Estimates for ideal, clean interfaces

Calculations on Fm-3m Cu(100) on I4/mmm In(001) with ML-estimated r2SCAN+rVV10 yield a work of separation of 2.1 J/m².
With ML-estimated r2SCAN+rVV10, we obtain for the P4/mmm FePt (101)/P4<sub>2</sub>/mnm SnO<sub>2</sub> (100) interface (remark: this method failed a lab check: work of separation) a work of separation of 1.8 J/m².
Calculations on the Fd-3m Lu<sub>2</sub>Sn<sub>2</sub>O<sub>7</sub> (110)/Fm-3m KH (110) interface with ML-estimated r2SCAN+rVV10 yield a work of separation of 1.3 J/m².
Calculations on I4/mmm TiAl3(001) on C2/m Pt3Si(10-1) with ML-estimated r2SCAN+rVV10 yield a work of separation of 4 J/m².
With ML-estimated r2SCAN+rVV10, we obtain for Ag (111)/4H-structured SiC (10−10) (remark: this method failed its lab check) a work of separation of 2.1 J/m².
Calculations on the C2/m Sr<sub>2</sub>Ru<sub>3</sub>O<sub>10</sub> (10-1)/Fd-3m Co<sub>3</sub>O<sub>4</sub> (100) interface with ML-estimated r2SCAN+rVV10 (remark: this method failed a lab check: work of separation) yield a work of separation of 2.3 J/m².
Calculations on the Fm-3m InTe (110)/I-42d CdSnP<sub>2</sub> (101) interface with ML-estimated r2SCAN+rVV10 (remark: this method failed a lab check: work of separation) yield a work of separation of 0.7 J/m².
Calculations on the Pm-3m YbIn (110)/P4<sub>2</sub>/mnm TiO<sub>2</sub> (110) interface with ML-estimated r2SCAN+rVV10 (remark: this method failed a lab check: work of separation) yield a work of separation of 1.9 J/m².
Calculations on the Pmmn TaNi<sub>3</sub> (001)/P6<sub>3</sub>/mmc Mg (10-10) interface with ML-estimated r2SCAN+rVV10 yield a work of separation of 3 J/m².
With ML-estimated r2SCAN+rVV10, we obtain for P213 CoSi(111) on R-3m B6As(0001) (remark: this method failed a lab check: work of separation) a work of separation of 3.8 J/m².
Calculations on the Pnma PbCl<sub>2</sub> (001)/R-3m YOF (0001) interface with ML-estimated r2SCAN+rVV10 yield a work of separation of 0.3 J/m².
With ML-estimated r2SCAN+rVV10, we obtain for Ce (001)/ScPO<sub>4</sub> (100) (remark: this method failed a lab check: a work of adhesion's change between two substrates) a work of separation of 1.2 J/m².
Calculations on the Pnma Ni<sub>3</sub>B (001)/Pm-3m FeCo (110) interface with ML-estimated r2SCAN+rVV10 yield a work of separation of 4.5 J/m².
With ML-estimated r2SCAN+rVV10, we obtain for Ba (110)/V<sub>2</sub>C (111) (remark: this method has passed no lab check, and failed one on pairs that react) a work of separation of 1.8 J/m².
With ML-estimated r2SCAN+rVV10, we obtain for the Pbam Ca<sub>2</sub>SnO<sub>4</sub> (010)/F-43m VFeSb (110) interface a work of separation of 2.4 J/m².
Calculations on P-3m1 Zr5Te6(10-10) on R-3m PtTe(0001) with ML-estimated r2SCAN+rVV10 yield a work of separation of 0.5 J/m².
Calculations on the C2/c Cu<sub>6</sub>Sn<sub>5</sub> (001)/Fm-3m CaS (100) interface with ML-estimated r2SCAN+rVV10 (remark: this method failed a lab check: work of separation) yield a work of separation of 0.7 J/m².
With ML-estimated r2SCAN+rVV10, we obtain for the I4/m Ti<sub>5</sub>Te<sub>4</sub> (110)/Pnma Ca<sub>2</sub>Ge (001) interface (remark: this method failed a lab check: work of separation) a work of separation of 0.8 J/m².
With ML-estimated r2SCAN+rVV10, we obtain for the Fm-3m Rh (110)/Cmcm BaCu<sub>4</sub>S<sub>3</sub> (010) interface (remark: this method failed a lab check: work of separation) a work of separation of 1.8 J/m².
Calculations on Fm-3m CoSi2(110) on P63/mmc Dy(10-10) with ML-estimated r2SCAN+rVV10 yield a work of separation of 3.8 J/m².
Calculations on the Fm-3m VN (100)/P4/mmm SrNb<sub>4</sub>O<sub>6</sub> (001) interface with ML-estimated r2SCAN+rVV10 yield a work of separation of 2 J/m².
Calculations on P63/mmc TiSe(10-10) on Fm-3m TaN(100) with ML-estimated r2SCAN+rVV10 yield a work of separation of 1.3 J/m².
Calculations on the Im-3m Ta (110)/Pnma GdScO<sub>3</sub> (100) interface with ML-estimated r2SCAN+rVV10 (remark: this method failed a lab check: work of separation) yield a work of separation of 2.4 J/m².
With ML-estimated r2SCAN+rVV10, we obtain for the F-43m ScAuSn (110)/P4<sub>2</sub>/mnm SnO<sub>2</sub> (110) interface a work of separation of 1.9 J/m².